Neural-network predictions for known or invented materials

compound & symmetry & theory & absorption of a small sphere in water (400 to 700 nm) [μm²/μm³] \\
\hline
NiIr$_4$B$_3$ & Pmmm & ML-r2SCAN meta-GGA & 14.3 \\